{"formula": "tetragonal As2PdSb", "sg": "I-42d", "xc": "ML-r2SCAN+rVV10", "interband part of Im ε(ω) at a photon energy of 1.5 eV": 18.5}
{"formula": "cubic MgZr4Al17Os intermetallic", "sg": "Im-3m", "xc": "ML-DFT (r2SCAN)", "interband part of Im ε(ω) at a photon energy of 1.5 eV": 30.5}
{"formula": "HgNi5P", "sg": "P4/mmm", "xc": "ML-DFT (r2SCAN)", "interband part of Im ε(ω) at a photon energy of 1.5 eV": 28.6}
{"formula": "Rh3Mn2Cu", "sg": "P4/mmm", "xc": "ML-DFT (r2SCAN)", "interband part of Im ε(ω) at a photon energy of 1.5 eV": 28.1}
{"formula": "monoclinic C3S2Y6", "sg": "C2/m", "xc": "ML-DFT (r2SCAN)", "interband part of Im ε(ω) at a photon energy of 1.5 eV": 6.3}
{"formula": "Ni2PdCu", "sg": "P4/mmm", "xc": "ML-DFT (r2SCAN)", "interband part of Im ε(ω) at a photon energy of 1.5 eV": 24.6}
{"formula": "Ca2Pd2Zn15", "sg": "R-3m", "xc": "ML-DFT (r2SCAN)", "interband part of Im ε(ω) at a photon energy of 1.5 eV": 25.0}
{"formula": "rhombohedral Ag2Cd3CuFe2NiSb6", "sg": "R-3m", "xc": "ML-DFT (r2SCAN)", "interband part of Im ε(ω) at a photon energy of 1.5 eV": 26.7}
{"formula": "tetragonal Ca4Rh3Au intermetallic", "sg": "P4/mmm", "xc": "ML-DFT (r2SCAN)", "interband part of Im ε(ω) at a photon energy of 1.5 eV": 17.5}
{"formula": "rhombohedral Al2AsLa2Si2", "sg": "R-3m", "xc": "ML-DFT (r2SCAN)", "interband part of Im ε(ω) at a photon energy of 1.5 eV": 15.9}
{"formula": "monoclinic Ga8Si3Y3", "sg": "C2/m", "xc": "ML-DFT (r2SCAN)", "interband part of Im ε(ω) at a photon energy of 1.5 eV": 41.9}
{"formula": "Sr2AgAu3Fe4", "sg": "P-4m2", "xc": "ML-DFT (r2SCAN)", "interband part of Im ε(ω) at a photon energy of 1.5 eV": 22.0}